{"formula": "In0.1875Al0.3125Ga0.5As/In0.125Ga0.875As0.1875P0.8125 on GaAs(001)", "xc": "ML-HSE06 + spin-orbit coupling", "remark": "this method failed a lab check", "hole barrier from the first layer into the second [eV]": 0.17}
{"formula": "In0.1875Ga0.8125As/In0.375Ga0.625P on In0.1875Ga0.8125As(001)", "xc": "ML-HSE06 + spin-orbit coupling", "remark": "this method failed a lab check", "hole barrier from the first layer into the second [eV]": 0.36}
{"formula": "Al0.6875Ga0.3125P/CdS0.5625Se0.4375 on GaAs(001)", "xc": "ML-HSE06 + spin-orbit coupling", "remark": "this method failed a lab check", "hole barrier from the first layer into the second [eV]": 0.34}
{"formula": "In0.5Al0.5Sb/CdS0.1875Se0.0625Te0.75 on In0.5Ga0.5Sb(001)", "xc": "ML-HSE06 + spin-orbit coupling", "remark": "this method failed a lab check", "hole barrier from the first layer into the second [eV]": 0.63}
{"formula": "Al0.5Ga0.5As/AlAs on ZnSe(110)", "xc": "ML-HSE06 + spin-orbit coupling", "remark": "this method failed a lab check", "hole barrier from the first layer into the second [eV]": 0.28}
{"formula": "In0.3125Al0.6875Sb/GaSb on InAs0.8125Sb0.1875(110)", "xc": "ML-HSE06 + spin-orbit coupling", "remark": "this method failed a lab check", "hole barrier from the first layer into the second [eV]": -0.24}
{"formula": "GaN/In0.25Al0.625Ga0.125N on GaP(0001)", "xc": "ML-HSE06 + spin-orbit coupling", "remark": "this method failed a lab check", "hole barrier from the first layer into the second [eV]": 0.11}
{"formula": "AlAs/InAs0.1875P0.8125 on GaAs(110)", "xc": "ML-HSE06 + spin-orbit coupling", "remark": "this method failed a lab check", "hole barrier from the first layer into the second [eV]": -0.45}
{"formula": "In0.375Al0.5625Ga0.0625P/ZnSe on AlAs0.8125Sb0.1875(001)", "xc": "ML-HSE06 + spin-orbit coupling", "remark": "this method failed a lab check", "hole barrier from the first layer into the second [eV]": 0.20}
{"formula": "AlAs0.375P0.375Sb0.25/In0.6875Al0.3125As on InP(001)", "xc": "ML-HSE06 + spin-orbit coupling", "remark": "this method failed a lab check", "hole barrier from the first layer into the second [eV]": -0.07}
{"formula": "InAs0.75P0.25/In0.5Al0.5As0.75Sb0.25 on InAs(001)", "xc": "ML-HSE06 + spin-orbit coupling", "remark": "this method failed a lab check", "hole barrier from the first layer into the second [eV]": -0.11}
{"formula": "Si0.125Ge0.875/Si0.875Sn0.125 on Si0.5Ge0.5(001)", "xc": "ML-HSE06 + spin-orbit coupling", "remark": "this method failed a lab check", "hole barrier from the first layer into the second [eV]": 0.43}
{"formula": "GaAs0.5625P0.4375/Al0.5Ga0.5As0.5Sb0.5 on AlAs0.45P0.55(110)", "xc": "ML-HSE06 + spin-orbit coupling", "remark": "this method failed a lab check", "hole barrier from the first layer into the second [eV]": -0.74}
{"formula": "ZnSe0.8125Te0.1875/GaAs on InP(001)", "xc": "ML-HSE06 + spin-orbit coupling", "remark": "this method failed a lab check", "hole barrier from the first layer into the second [eV]": -0.69}
{"formula": "Zn0.0625Cd0.9375S/In0.25Al0.75As0.6875Sb0.3125 on AlP(110)", "xc": "ML-HSE06 + spin-orbit coupling", "remark": "this method failed a lab check", "hole barrier from the first layer into the second [eV]": -1.75}
{"formula": "Zn0.4375Mg0.5625Te/Zn0.125Cd0.125Mg0.75Te on CdTe(001)", "xc": "ML-HSE06 + spin-orbit coupling", "remark": "this method failed a lab check", "hole barrier from the first layer into the second [eV]": 0.20}
{"formula": "In0.25Al0.125Ga0.625N/AlN on GaN(0001)", "xc": "ML-HSE06 + spin-orbit coupling", "remark": "this method failed a lab check", "hole barrier from the first layer into the second [eV]": 0.71}
{"formula": "In0.5Al0.5P/Al0.9375Ga0.0625As0.6875P0.3125 on GaAs(001)", "xc": "ML-HSE06 + spin-orbit coupling", "remark": "this method failed a lab check", "hole barrier from the first layer into the second [eV]": -0.15}
{"formula": "InSb/Hg0.125Cd0.25Mg0.625Te on GaSb(110)", "xc": "ML-HSE06 + spin-orbit coupling", "remark": "this method failed a lab check", "hole barrier from the first layer into the second [eV]": 1.23}
{"formula": "InAs0.75P0.25/InP on GaAs(001)", "xc": "ML-HSE06 + spin-orbit coupling", "remark": "this method failed a lab check", "hole barrier from the first layer into the second [eV]": 0.51}
{"formula": "In0.25Ga0.75As0.6875Sb0.3125/Zn0.5Mg0.5Se on InP(001)", "xc": "ML-HSE06 + spin-orbit coupling", "remark": "this method failed a lab check", "hole barrier from the first layer into the second [eV]": 1.64}
{"formula": "In0.25Ga0.75As/ZnSe on InP(001)", "xc": "ML-HSE06 + spin-orbit coupling", "remark": "this method failed a lab check", "hole barrier from the first layer into the second [eV]": 0.79}
{"formula": "Si0.90625Ge0.03125Sn0.0625/Zn0.375Cd0.625S on Ge(001)", "xc": "ML-HSE06 + spin-orbit coupling", "remark": "this method failed a lab check", "hole barrier from the first layer into the second [eV]": 1.44}
{"formula": "In0.375Al0.625As0.625P0.375/In0.5Ga0.5P on GaAs(001)", "xc": "ML-HSE06 + spin-orbit coupling", "remark": "this method failed a lab check", "hole barrier from the first layer into the second [eV]": 0.08}
{"formula": "Hg0.3125Zn0.6875Se0.375Te0.625/CdTe on Al0.8125Ga0.1875Sb(001)", "xc": "ML-HSE06 + spin-orbit coupling", "remark": "this method failed a lab check", "hole barrier from the first layer into the second [eV]": -0.15}
{"formula": "In0.25Ga0.75As/Zn0.8125Mg0.1875S0.1875Se0.8125 on GaP(110)", "xc": "ML-HSE06 + spin-orbit coupling", "remark": "this method failed a lab check", "hole barrier from the first layer into the second [eV]": 1.39}
{"formula": "Ge/Si0.75Ge0.125Sn0.125 on GaAs(001)", "xc": "ML-HSE06 + spin-orbit coupling", "remark": "this method failed a lab check", "hole barrier from the first layer into the second [eV]": 0.39}
{"formula": "Ge/GaAs0.125P0.5Sb0.375 on GaAs(001)", "xc": "ML-HSE06 + spin-orbit coupling", "remark": "this method failed a lab check", "hole barrier from the first layer into the second [eV]": 0.28}
{"formula": "CdTe/In0.8125Al0.1875As0.75Sb0.25 on InP0.9375Sb0.0625(110)", "xc": "ML-HSE06 + spin-orbit coupling", "remark": "this method failed a lab check", "hole barrier from the first layer into the second [eV]": 0.00}
{"formula": "ZnTe/ZnSe on In0.4375Al0.5625As(110)", "xc": "ML-HSE06 + spin-orbit coupling", "remark": "this method failed a lab check", "hole barrier from the first layer into the second [eV]": 1.03}
{"formula": "GaAs0.625Sb0.375/In0.25Al0.75As on GaAs(001)", "xc": "ML-HSE06 + spin-orbit coupling", "remark": "this method failed a lab check", "hole barrier from the first layer into the second [eV]": 0.88}
{"formula": "InAs/In0.4375Ga0.5625As on In0.25Al0.75As(110)", "xc": "ML-HSE06 + spin-orbit coupling", "remark": "this method failed a lab check", "hole barrier from the first layer into the second [eV]": 0.23}